Surrogate-model predictions

ErMg(100) on LaRh2(100); surrogate r2SCAN+rVV10; ideal work of separation (W_sep): 3.36 J m-2
TaAs(001) on Hf(10-10); surrogate r2SCAN+rVV10; ideal work of separation (W_sep): 4.43 J m-2
Pd(110) on hexagonal CdS(0001)A; surrogate r2SCAN+rVV10 (remark: this method failed a lab check: work of separation); ideal work of separation (W_sep): 1.97 J m-2
Pm-3m ZrRu(110) on P63/mmc Hf(10-10); surrogate r2SCAN+rVV10; ideal work of separation (W_sep): 3.86 J m-2
Tm(10-10) on YSi(010); surrogate r2SCAN+rVV10; ideal work of separation (W_sep): 2 J m-2
Ag2F(10-10) on NaI(110); surrogate r2SCAN+rVV10 (remark: this method failed a lab check: work of separation); ideal work of separation (W_sep): 0.7 J m-2
Sr3GeO(100) on HoN(100); surrogate r2SCAN+rVV10; ideal work of separation (W_sep): 0.78 J m-2
C2/m Nb2Se(100) on C2/m Pt3Si(11-1); surrogate r2SCAN+rVV10; ideal work of separation (W_sep): 2.54 J m-2
Pbam Ru5Si3(110) on Pm-3m Sc3InN(110); surrogate r2SCAN+rVV10; ideal work of separation (W_sep): 3.42 J m-2
Pb(001)/N-terminated ε-Fe2N-type Ta2N(−12−11); surrogate r2SCAN+rVV10 (remark: this method has passed no lab check, and failed one on pairs that react); separation work: 1.49 J m-2
CuAl2(110) on IrF3(0001); surrogate r2SCAN+rVV10 (remark: this method failed a lab check: work of separation); ideal work of separation (W_sep): 4.83 J m-2
BaGeO3(001) on Te2SO7(010); surrogate r2SCAN+rVV10; ideal work of separation (W_sep): 0.17 J m-2
Hf5Te4(100) on InNbO4(110); surrogate r2SCAN+rVV10 (remark: this method failed a lab check: work of separation); ideal work of separation (W_sep): 1.7 J m-2
MnAs(10-10) on Co3O4(100); surrogate r2SCAN+rVV10 (remark: this method failed a lab check: work of separation); ideal work of separation (W_sep): 2.36 J m-2
Pb(111)/CuAl2-type Mo2B(101); surrogate r2SCAN+rVV10 (remark: this method has passed no lab check, and failed one on pairs that react); separation work: 2.31 J m-2
Ag(001)/MoSi-terminated A15-type Mo3Si(001); surrogate r2SCAN+rVV10 (remark: this method has passed no lab check, and failed one on pairs that react); separation work: 2.31 J m-2
PbI2(0001) on SrF2(111); surrogate r2SCAN+rVV10; ideal work of separation (W_sep): 0.18 J m-2
Im-3m V(110) on Pm-3m BaSnO3(100); surrogate r2SCAN+rVV10 (remark: this method failed a lab check: work of separation); ideal work of separation (W_sep): 4.01 J m-2
NbSi2(10-10) on YVO4(110); surrogate r2SCAN+rVV10 (remark: this method failed a lab check: work of separation); ideal work of separation (W_sep): 1.47 J m-2
P63mc MgTe(11-20) on Pnma MoO3(100); surrogate r2SCAN+rVV10; ideal work of separation (W_sep): 0.58 J m-2
CuAl2(101) on BiCuS2(001); surrogate r2SCAN+rVV10 (remark: this method failed a lab check: work of separation); ideal work of separation (W_sep): 1.31 J m-2
Cu(110) on InP(110); surrogate r2SCAN+rVV10 (remark: this method failed a lab check: work of separation); ideal work of separation (W_sep): 1.77 J m-2
Ni(001)/orthorhombic perovskite-type LaInO3(010); surrogate r2SCAN+rVV10 (remark: this method failed a lab check: a work of adhesion's change between two substrates); separation work: 2.49 J m-2
Sc2Te3(001) on InGaAs2(112) [zincblende (110)]; surrogate r2SCAN+rVV10; ideal work of separation (W_sep): 0.95 J m-2